Approximate values from a learned model for materials that may not exist (not first-principles results).

Q: What does ML-r²SCAN+rVV10 give for glassy Al₀.₆₄Zr₀.₂₂Sr₀.₁₄O₁.₅₄ (remark: a learned potential made the glass)?
A: The gravimetric density is 3.9 g cm⁻³.

Task: estimate the ML-PBEsol result for Li₂MgPt₃O₈ (space group P4₃32).
Answer: estimated E_gap 1.7 eV